According to ML-r²SCAN+rVV10, amorphous Hf34.9Sc5.2O24.6N35.3 (remark: a learned potential made the glass) has a gravimetric density of 9.47 g/cm3.

According to ML-r²SCAN+rVV10, InAl3As4(331) surface (P-43m) has a surface energy of 1.07 J/m^2.

According to ML-DFT-r2SCAN, RaCu2ThS4(110) surface (Cm) has a surface energy of 0.49 J/m^2.

According to ML-r²SCAN+rVV10, Ge17H12Cl2FeO (P-1) has an electron effective mass of 1.01 m_e.

According to ML-HSE06+SOC, the Ga0.1875Al0.8125As/Zn0.8125Cd0.125Mg0.0625Se interface grown on GaAs(001) (remark: this method failed a lab check) has a conduction-band edge of Zn0.8125Cd0.125Mg0.0625Se above that of Al0.8125Ga0.1875As of -0.35 eV.

At the ML-r²SCAN+rVV10 level, Mo(110) on In2O3(110) (bixbyite structure) (remark: this method failed a lab check) shows a reversible work per unit area to separate the interface into two free surfaces of 2.60 J/m^2.

At the ML-DFT-r2SCAN level, V2IrPd5 (I4/mmm) shows a Drude plasma frequency of 3.83 eV.

According to ML-DFT-HSE06, Na5Zn2N3 (R-3m) has a predicted band gap of 1.23 eV.

At the ML-r²SCAN+rVV10 level, MgAg2Mo6Pd10W (Pm) shows a predicted band gap of 0.00 eV.

According to ML-DFT-HSE06, MgGeN2 (R-3m) has a predicted band gap of 3.90 eV.

At the ML-r²SCAN with HSE06 band edges level, a zirconium dopant on an aluminum site (Zr_Al) in ZnAl2O4 (Fmm2) (at the defect's most favorable μ limit) (remark: further charges may be stable) shows an E_form (E_F at midgap) of 0.58 eV.

According to ML-DFT-r2SCAN, Ca7Am2Ir6O24 (C2/m) has a K_0 of 159 GPa.

At the ML-DFT-r2SCAN level, amorphous magnesium silicon aluminum oxide (Mg0.69Si0.28Al0.03O1.295) (remark: a learned potential made the glass) shows a formation energy E_f of -2.90 eV per atom.

At the ML-r²SCAN+rVV10 level, the Ti3C2Cl2–1L-WSe2 interface shows an unrelaxed work of separation W_sep of 0.28 J/m^2.

According to ML-DFT-r2SCAN, crystalline RuZn/amorphous Al2O3 (remark: a learned potential made the glass) has an unrelaxed work of separation of 1.24 J/m^2.

At the ML-r²SCAN+rVV10 level, CdGa2GeAs4 (I-4) shows a K_0 of 69 GPa.

At the ML-r²SCAN+rVV10 level, Na6InSn7As4 (Fmm2) shows a K_0 of 32.0 GPa.

At the ML-HSE06+D3 level, Be3SiB2 (I-42d) shows a static relative permittivity of 15.8.

According to ML-DFT-r2SCAN, VCr3Pt12 (P4/mmm) has a Drude plasma frequency of 4.31 eV.

At the ML model of a learned potential level, amorphous Sb87Ti13 oxide shows a specific mass of 4.37 g/cm3.

According to ML-r²SCAN+rVV10, BiOBr(001) covered by cubic C(110) (remark: this method failed a lab check) has a work per unit area to separate the interface into two free surfaces of 0.25 J/m^2.

According to ML-r²SCAN+rVV10, Cs3Y3HfS8(10-14) surface (R-3m) has an ionization potential of 4.72 eV.

According to ML-DFT-r2SCAN, the (100) surface of Bi3Ga5S12 (P-1) has an ionization potential of 6.36 eV.

According to ML-r²SCAN with HSE06 band edges, a fluorine dopant on an oxygen site (F_O) in MgZn3O4 (Cm) (remark: further charges may be stable) has a (+/0) CTL above the VBM of 3.04 eV.